Ir5Co2In4 (Pbam); ML-r²SCAN; Drude plasma energy ħΩ_p 3.13 eV
Sm3FeAl2 (Pmmn, #59); ML-r²SCAN; Drude plasma energy ħΩ_p 1.90 eV
Ga8As3PS4 (R-3m, #166); ML-r²SCAN; Drude plasma energy ħΩ_p 4.22 eV
Ba4Ge3Nb8O24 (R3m); ML-r²SCAN, from the Fermi surface; average plasma frequency ω_p 1.67 eV
TaHfB4 (Immm, #71); ML-r²SCAN; Drude plasma energy ħΩ_p 7.40 eV
ZrPtIn (Pmma, #51); ML-r²SCAN; Drude plasma energy ħΩ_p 3.05 eV
Y3ScSi3 (P63/mcm); ML-r²SCAN; Drude plasma energy ħΩ_p 1.55 eV
CuGaRhS4 (P4122, #91); ML-r²SCAN; Drude plasma energy ħΩ_p 1.58 eV
Sc5Hf3N8 (R-3m); ML-r²SCAN; Drude plasma energy ħΩ_p 6.08 eV
DyS2 (P4/nmm, #129); ML-r²SCAN; Drude plasma energy ħΩ_p 5.65 eV
Y4In2S (P21/m, #11); ML-r²SCAN; Drude plasma energy ħΩ_p 1.88 eV
Li6Ca42Ag16IrS7 (P1, #1); ML-r²SCAN; Drude plasma energy ħΩ_p 1.83 eV